Surrogate-model predictions

Calculations on PdGa(110) with a ScRh3(110) overlayer with ML-r2SCAN+rVV10 yield an interfacial work of separation of 4.1 J m⁻².

Calculations on TlSbTe2(0001) with a TlErS2(0001) overlayer with ML-r2SCAN+rVV10 yield an interfacial work of separation of 0.3 J m⁻².